1. Sc2Co3Sn (#194): ML-r2SCAN meta-GGA plasma frequency 2.45 eV
2. AuZn(110) (Pm-3m)/Ti2AlN(10-10) (P6_3/mmc): ML-r2SCAN+rVV10 (remark: this method failed a lab check) work of separation 2.13 J/m²
3. LaAu2GeSb (#129): ML-r2SCAN+rVV10 estimated band gap 0.00 eV
4. CaCuSF (#129): ML-r2SCAN meta-GGA bulk modulus 82 GPa